Estimates, from a fitted model

compound | ML-estimated direct gap [eV]
LiBi2I7: 1.92
Al0.69In0.31P: 2.62
Fe(SnP)3: 0.48
Mg2SbN3: 3.34
Na2TePdO4: 2.55
NiO6P2: 4.99
K2Nb4O11: 4.01
HgSb2Se4: 1.14
Ca2.96Cu0.04SbN: 1.28
GaBi0.02P0.98 (No. 216): 2.28
Ag2Ga2SiSe6: 2.35
Ag2Ga2SeS3: 2.26
Ba2GdNbSeO9: 4.78
(CH3OH3)3Bi2Cl9: 4.03
Pb0.4Sr0.6Ti0.995Mn0.005O3: 3.60
K2Ga3AgO6 (No. 15): 3.80
SiB11H15C4I6: 3.92
TlCuO2: 1.43
Sn0.94In0.06S: 1.28
SnO0.81Se0.19: 1.84
Ba0.75Sr0.25O: 4.01
Ba6Ir2N6O: 0.45
SrGa4S7: 3.79
Bi2Se1.52S1.48: 0.94
BaTi4Cu3O12: 2.15